Estimates from a network trained on simulations (not first-principles results).

## Ba2Cr2O2S3 (C2/m), at 300 K
ML-r²SCAN+rVV10 results
coherences' conductivity κ_C as a percentage of total lattice thermal conductivity: 3.9

## K2S5 (Cc), calculated at 300 K
ML-r²SCAN+rVV10 results
coherences' conductivity κ_C as a percentage of total lattice thermal conductivity: 35.1

## Ca2NiSeO6 (P21/c), at 300 K
ML-r²SCAN+U results
coherences' conductivity κ_C as a percentage of total lattice thermal conductivity: 8.6

## ScAg2YO4 (P-3m1), calculated at 300 K
ML-DFT (r2SCAN) results
coherences' conductivity κ_C as a percentage of total lattice thermal conductivity: 2.2

## SrMgF6 (R-3), at 300 K
ML-r²SCAN+U results
coherences' conductivity κ_C as a percentage of total lattice thermal conductivity: 22.2

## CaSr2MgSb2O (I4mm), calculated at 300 K
ML-r²SCAN+rVV10 results
coherences' conductivity κ_C as a percentage of total lattice thermal conductivity: 4.2

## CaCl2 (P3m1), calculated at 300 K
ML-r²SCAN+rVV10 results
coherences' conductivity κ_C as a percentage of total lattice thermal conductivity: 5.8

## In4Zn2BaS11 (P-42m), calculated at 300 K
ML-r²SCAN+rVV10 results
coherences' conductivity κ_C as a percentage of total lattice thermal conductivity: 17.2